Estimates, from a fitted model

ML-estimated θ_D [kelvin]
LaAg3Bi2 is 165
Y2In8Pt is 216
SiSnPt is 243
NbSAu is 217
Nd2Cu2Sn is 242
BaCu2GeS2Se2 is 263
Ce2Ga3Si5 is 324
V0.95Pt0.05B2 is 1011
EuZr3Fe3Si2Ge3 is 389
PrZnGe is 317
LaSrGa0.1Co0.9O4 is 407
SrNi2 is 250
Pb1.8Bi0.2Ni is 177
Gd2Co3Zr9 is 235
ZrP12 is 381
ZnInCu0.98Ag0.02Se3 is 230
YAl2As2 is 323
Hf0.2Ti0.8 is 304
SeRb3 is 102
Eu2BPd3 is 211
CsLaB is 123
SrCo2Pt9 is 254
YbAgZn4 is 257
YbNi2Ru2C is 290
Zr5P2 is 324
W3Ge is 411
Mn2.66Rh5Ga0.15B1.85 is 359
Ga0.95In0.05 (I4/mmm, No. 139) is 256
Zr3Cu4Ge6 is 401
AgSnAuS3 is 157
Na0.75Li0.25Mn0.5Al0.15Ni0.35O2 is 541
In0.95Ga0.05 is 126